Machine-learning estimates, not calculations

Within ML-estimated r2SCAN+rVV10, aragonite-type LaBO3(101) covered by fcc Au(100) (remark: this method failed a lab check: work of separation) is found to have a W_sep of 0.66 J/m2.
cubic MgS(100) covered by B2 HoRh(100) was studied in ML-estimated r2SCAN+rVV10 (remark: this method failed a lab check: work of separation), where its W_sep equals 1.46 J/m2.